{"formula": "a-TaO1.82N0.45/GaN interface", "xc": "ML-r2SCAN with hybrid band edges", "remark": "a learned potential made the glass; this method failed a lab check", "electron barrier height [eV]": 0.81}
{"formula": "Ta3Co2Au2", "sg": "I4/mmm", "xc": "ML-DFT (r2SCAN)", "E_form [eV/atom]": -0.09}
{"formula": "V3Pt/Cd2SeTe(001)", "xc": "ML-DFT (r2SCAN)", "specific interface energy γi [J/m^2]": 1.12}
{"formula": "junction between SiGe (Ge content 68.75%) and AlGaAs (Al content 43.75%) on InP(001)", "xc": "ML-HSE06+SOC", "remark": "this method failed a lab check", "valence-band offset (Si0.3125Ge0.6875 minus Al0.4375Ga0.5625As) [eV]": 0.57}
{"formula": "Au3Zn/BP(001)", "xc": "ML-r2SCAN with HSE06 band edges", "remark": "this method failed a lab check", "n-type Schottky barrier [eV]": 1.15}
{"formula": "BaSrGaRhO5", "sg": "P2_1/c", "xc": "ML-DFT (r2SCAN)", "conduction-band effective mass [m_e]": 1.67}
{"formula": "film of BaZrO3(110) on AlPO4(10-10)", "xc": "ML-r2SCAN+rVV10 with HSE06 band edges", "valence-band offset (BaZrO3 minus AlPO4) [eV]": 2.70}
{"formula": "ordered Al0.125In0.875As0.5P0.5", "sg": "F-43m", "xc": "ML-r2SCAN+rVV10", "αV/3 at room temperature [10⁻⁶/K]": 4.7}
{"formula": "Ho2Ni12P7", "sg": "P-6", "case": "nickel–holmium anti-site defect pair, charge: 0", "xc": "ML-DFT (r2SCAN)", "E_f (close antisite pair) [eV]": 2.92}
{"formula": "Mg3BeSe4", "sg": "I-42m", "case": "V on Be's site", "xc": "ML-r2SCAN with HSE06 band edges", "remark": "further charges may be stable", "(0/−1) charge transition level above the VBM [eV]": 3.75}
{"formula": "ordered K0.25Rb0.75As4IO6", "sg": "P6/mmm", "xc": "ML-r2SCAN+rVV10", "E_form [eV/atom]": -1.30}
{"formula": "Ti2N", "sg": "P-3", "case": "(01-11) surface", "xc": "ML-DFT (r2SCAN)", "workfunction [eV]": 3.62}
{"formula": "Fe5Co2Ni3", "sg": "C2/m", "case": "(40-1) surface", "xc": "ML-DFT (r2SCAN)", "workfunction [eV]": 4.71}
{"formula": "junction between LaScO3 and SrHfO3 on SrTiO3(001)", "xc": "an ML model of a dielectric-dependent hybrid+SOC", "remark": "this method failed a lab check", "valence-band offset (LaScO3 minus SrHfO3) [eV]": 0.56}
{"formula": "B4C", "sg": "R-3m", "case": "N on C's site", "xc": "ML-r2SCAN with HSE06 band edges", "remark": "further charges may be stable", "(+1/0) charge transition level above the VBM [eV]": 1.53}
{"formula": "TiWO2(PO4)2", "sg": "P4/n", "xc": "ML-r2SCAN+U", "shear modulus [GPa]": 51}